Crystal & Space group & Method & Remark & Result \\
\hline
Ta$_{5}$Cu & Cmmm & ML-r2SCAN & - & formation energy per atom 0.1 eV per atom \\
Ga$_{8}$Co$_{21}$Ge$_{3}$Sb$_{8}$(010) slab & Cm & ML-r2SCAN & - & specific surface energy 1.2 J m⁻² \\
crystalline YNi on amorphous ZrO2 & - & ML-r2SCAN & a learned potential made the glass; this method failed a lab check & effective work function of the metal on the dielectric 3.5 eV \\
amorphous germanium-tellurium-selenium (45 at.% Ge, 33 at.% Te and 22 at.% Se) & - & ML-r²SCAN+rVV10 & a learned potential made the glass & modulus of elasticity 26 GPa \\
SrAl$_{2}$Br$_{8}$ & P2/c & ML-HSE06 & - & estimated electronic band gap 5.5 eV \\
TeS2 & Ima2 & ML-r2SCAN & - & formation energy per atom 0.1 eV per atom \\
NaInCl$_{2}$ & Cm & ML-HSE06 & - & optical dielectric constant 3.9 \\
Ga$_{2}$Pt$_{2}$SnO$_{8}$ & C2/m & ML-HSE06 & - & estimated electronic band gap 1.7 eV \\
Cmce P(010) on P4/nmm Bi2OS2(001) & - & ML-r²SCAN+rVV10 & this method failed a lab check & work of separation 0.4 J m⁻² \\
Ag$_{2}$FeTaO$_{6}$ & P2$_{1}$/c & ML-r²SCAN+U & - & electron band mass 1.4 m0 \\
SnZnSiS4 & Ama2 & ML-r²SCAN+rVV10 & - & modulus of rigidity 21 GPa \\
rhombohedral Ag8InDy7O16(01-12) slab & R-3m & ML-r2SCAN & - & specific surface energy 0.8 J m⁻² \\